ML-r²SCAN gives amorphous iron-cobalt-hafnium-boron alloy (75 at.% Fe, 13 at.% Co, 4 at.% Hf and 8 at.% B) (remark: a learned potential made the glass) a volumetric mass density of 8.16 g/cm³. ML-r2SCAN+rVV10 predicts that a-Si-Na-La-Y-O (cation ratio Si:Na:La:Y = 34:34:18:14) (remark: a learned potential made the glass) has a volumetric mass density of 3.87 g/cm³. ML-r2SCAN+rVV10 gives a-Sn-Al-Ga-O (cation ratio Sn:Al:Ga = 61:26:13) (remark: a learned potential made the glass) a volumetric mass density of 5.79 g/cm³. ML-r²SCAN gives amorphous cobalt-hafnium-boron alloy (57 at.% Co, 31 at.% Hf and 12 at.% B) (remark: a learned potential made the glass) a volumetric mass density of 11.40 g/cm³. ML-r2SCAN+rVV10 gives a-Al-Si-B-O (cation ratio Al:Si:B = 65:30:5) (remark: a learned potential made the glass) a volumetric mass density of 2.80 g/cm³. ML-r2SCAN+rVV10 gives amorphous Y45Si32B13Al10 oxide (remark: a learned potential made the glass) a volumetric mass density of 3.85 g/cm³. ML-r2SCAN+rVV10 gives amorphous gallium-selenium (6 at.% Ga and 94 at.% Se) (remark: a learned potential made the glass) a volumetric mass density of 4.25 g/cm³. ML-r2SCAN+rVV10 predicts that amorphous tungsten-tellurium (4 at.% W and 96 at.% Te) (remark: a learned potential made the glass) has a volumetric mass density of 5.79 g/cm³.